crystal	theory	VBM of the film relative to the substrate [eV]
P4/nmm AgLaOS(103) on Pa-3 MgTe2(100)	ML-r2SCAN+rVV10 with HSE06 band edges	-0.4
cubic Cs2PbCl6(110)/tetragonal Ba2SnO4(001) heterointerface	ML-r2SCAN+rVV10 with HSE06 band edges	-1.6
trigonal SrMg2N2(10-11)/hexagonal CdSe(0001)A heterointerface	ML-r2SCAN+rVV10 with HSE06 band edges	0.6
tetragonal Sr2TiO4(001)/tetragonal AlGaAs2(001) [zincblende (100)] heterointerface	ML-r2SCAN+rVV10 with HSE06 band edges	-2.8
Cmce P(010) on P63/mmc LiNbO2(0001)	ML-r2SCAN+rVV10 with HSE06 band edges	-0.1
hexagonal MoS2(0001)/cubic BaSnO3(110) heterointerface	ML-r2SCAN+rVV10 with HSE06 band edges	2.0
cubic LiCl(100)/hexagonal CdS(11-20) heterointerface	ML-r2SCAN+rVV10 with HSE06 band edges	-1.5
monoclinic TiS3(001)/cubic InP(111)B heterointerface	ML-r2SCAN+rVV10 with HSE06 band edges	-0.6
Fm-3m Na2Te(111) on Amm2 BaTiO3(100)	ML-r2SCAN+rVV10 with HSE06 band edges	2.6
P63mc CdS(10-10) on I4/mmm Ba2ZrO4(001)	ML-r2SCAN+rVV10 with HSE06 band edges	0.7
tetragonal AlGaAs2(100) [zincblende (110)]/cubic ZnS(111)A heterointerface	ML-r2SCAN+rVV10 with HSE06 band edges	1.4
monoclinic Nb2O5(001)/tetragonal InGaP2(001) [zincblende (100)] heterointerface	ML-r2SCAN+rVV10 with HSE06 band edges	-3.5
tetragonal BaSe3(100)/orthorhombic BaCl2(001) heterointerface	ML-r2SCAN+rVV10 with HSE06 band edges	2.1
ferroelectric orthorhombic ZrO2(110)/β-TeO3(11-20) heterointerface	ML-r2SCAN+rVV10 with HSE06 band edges	1.0
tetragonal CaO2(001)/cubic ZrO2(110) heterointerface, lattice match 2	ML-r2SCAN+rVV10 with HSE06 band edges	0.3
Fm-3m K2Se(111) on I4/m Ba2CaWO6(001)	ML-r2SCAN+rVV10 with HSE06 band edges	1.4